{"compound": "monolayer GaS on an Al (100) electrode", "method": "ML-r2SCAN+rVV10 with HSE06 band edges", "remark": "this method failed a lab check", "n-type Schottky barrier height [eV]": 0.84}